Approximate values from a learned model (not simulated directly):

[ML-r2SCAN with HSE06 band edges] PdCu3P2 (P1), S substituting for P (SP), in the growth that favours it most (remark: further charges may be stable): formation energy with Fermi level at valence band top (charge 0) = 1.22 eV
[ML-r2SCAN+rVV10] BiIn4SnSb8 (R3m): mean interband ε2 from 800 to 2500 nm = 28.2